Machine-learning estimates, not calculations

Calculations on a Be atom at an interstitial site beside Ta replacing a Hf atom in m-HfO2 with estimated HSE06 yield a binding energy (positive if they attract) (Ta_Hf(-1) + Be_i(0) → Ta_Hf–Be_i(-1)) of 0.44 eV. Calculations on the Ca_Zr-Zr_i pair in monoclinic ZrO2 with ML-predicted HSE06 yield a binding energy (attraction positive) for Ca_Zr(-2) + Zr_i(+4) → Ca_Zr–Zr_i(+2) of 2.42 eV. Calculations on interstitial oxygen beside substitutional yttrium on the indium sublattice in bixbyite In2O3 with ML-HSE06 yield a binding energy (attraction positive) for Y_In(0) + O_i(+1) → Y_In–O_i(+1) of 0.42 eV. Calculations on Mn on the Ga site paired with a Re_Ga substitution in α-GaN with surrogate HSE06 yield a binding energy of the pair in charge state +3 of -0.07 eV.